Estimates for ideal, clean interfaces

surrogate r2SCAN+rVV10 predicts that trigonal MgAl2C2 (0001) grown on hexagonal YSF (0001) has a work of separation of 0.95 J/m².
surrogate r2SCAN+rVV10 gives hexagonal ScB2 (0001) grown on monoclinic Te2O5 (100) (remark: this method failed a lab check: work of separation) a work of separation of 6.17 J/m².
surrogate r2SCAN+rVV10 predicts that cubic Mo3Ga (110) grown on monoclinic Cu6Sn5 (100) has a work of separation of 3.87 J/m².
surrogate r2SCAN+rVV10 predicts that face-centered cubic Al (100) grown on orthorhombic InS (100) (remark: this method failed a lab check: work of separation) has a work of separation of 0.64 J/m².
surrogate r2SCAN+rVV10 predicts that TiAl3-type NbGa3 (112) grown on tetragonal NiSi3P4 (102) (remark: this method failed a lab check: work of separation) has a work of separation of 1.6 J/m².
surrogate r2SCAN+rVV10 predicts that body-centered cubic Li (100) grown on B2 PrHg (100) has a work of separation of 1.46 J/m².
surrogate r2SCAN+rVV10 gives cubic Ba3SnO (110) grown on rhombohedral Ca2AsI (10-14) (remark: this method failed a lab check: work of separation) a work of separation of 0.52 J/m².
surrogate r2SCAN+rVV10 predicts that CaCu5-type ThIr5 (0001) grown on face-centered cubic Rh (111) has a work of separation of 5.04 J/m².